According to ML-r²SCAN, amorphous ZrO2 with a ZnMg metal gate (remark: a learned potential made the glass) has a unrelaxed work of separation of 1.90 J/m².